Machine-learning estimates, not calculations

At the surrogate r2SCAN meta-GGA level, migration of the Te_{O}–Vac_{O} pair in bixbyite yttrium sesquioxide (Ia-3) (q = +2) shows a migration barrier of 2.45 eV.
At the estimated HSE06 hybrid DFT level, an Y-on-Ce substitution paired with a Na-on-Ce substitution in ceria (ceric oxide) (Fm-3m) (remark: shallow levels aren't counted) shows a (−1/−2) CTL above the VBM of 1.07 eV.
At the estimated HSE06 hybrid DFT level, Ni migration by the interstitial mechanism in GaP (F-43m) (zinc-blende, charge +1) shows a migration barrier of 0.41 eV.
At the ML-estimated HSE06 hybrid DFT level, a Mn-on-Zr substitution paired with a Ge-on-Zr substitution in monoclinic zirconium(IV) oxide (P21/c) (remark: shallow levels aren't counted) shows a (+2/+1) CTL above the VBM of 0.56 eV.
According to surrogate HSE06 hybrid DFT, a vanadium-on-Si substitution paired with a vanadium-on-C substitution in 4H-carborundum (P63mc) (remark: shallow levels aren't counted) has a (0/−1) CTL above the VBM of 2.45 eV.
According to ML-HSE06 hybrid DFT, Al on Ge's site next to Sn on Ge's site in α-quartz GeO2 (P3121) has an E_b (energy released on pairing) for Fermi energy at the conduction band edge of -0.05 eV.
At the surrogate HSE06 hybrid DFT level, a Ni interstitial paired with an Y-on-Be substitution in wurtzite beryllium monoxide (remark: shallow levels aren't counted) shows a (+2/+1) CTL below the CBM of 5.72 eV.
At the ML-r2SCAN meta-GGA level, migration of the Cr interstitial in rutile tin(IV) oxide (P42/mnm) (q = +2) shows a migration barrier of 0.87 eV.
At the estimated HSE06 hybrid DFT level, Ga on B's site next to interstitial Cr in BN (F-43m) (remark: shallow levels aren't counted) shows a (0/−1) CTL above the VBM of 5.22 eV.
At the estimated HSE06 hybrid DFT level, a K interstitial paired with an In-on-Zr substitution in hafnium zirconate (Pc) (an ordered alloy) shows an E_b (energy released on pairing) for neutral defects of 5.12 eV.
At the estimated HSE06 hybrid DFT level, a Zn antisite on the O site paired with a Ga-on-Zn substitution in zinc monoxide (remark: shallow levels aren't counted) shows a (+2/+1) CTL above the VBM of 1.23 eV.
According to surrogate HSE06 hybrid DFT, migration of the Pd interstitial in aluminium arsenide (q = 0) has a migration barrier of 0.42 eV.
At the surrogate HSE06 hybrid DFT level, Te migration by the interstitial mechanism in SrTiO3 (I4/mcm) (tetragonal, charge +2) shows a migration barrier of 1.28 eV.
At the ML-HSE06 hybrid DFT level, a Sc-on-Al substitution paired with a Be-on-Al substitution in α-aluminum(III) oxide (R-3c) shows an E_b (energy released on pairing) for Be_{Al}^-1 + Sc_{Al}^0 → (Be_{Al}-Sc_{Al})^-1 of 0.2 eV.
At the ML-estimated HSE06 hybrid DFT level, an O vacancy defect paired with a Zr-on-Si substitution in zircon-type hafnium(IV) silicate (remark: shallow levels aren't counted) shows a (0/−1) CTL above the VBM of 5.59 eV.
According to ML-predicted HSE06 hybrid DFT, a N interstitial paired with a Fe interstitial in indium monophosphide has an E_b (energy released on pairing) for neutral defects of 1.19 eV.